Estimates for ideal, clean interfaces

crystal  method  remark  W_sep [J/m^2]
tetragonal Sr₂Nb₅O₉ (001) on an orthorhombic SrSi₆N₈ (100) substrate  ML-predicted r2SCAN+rVV10  this method failed a lab check: work of separation  1.7